Estimates for ideal, clean interfaces

compound & functional & ideal work of separation [J/m2] \\
\hline
orthorhombic InS(010)/cubic AlP(111)A junction & estimated r2SCAN+rVV10 & 1.51 \\
cubic YMg(100)/cubic Ni(111) junction & estimated r2SCAN+rVV10 & 3.68 \\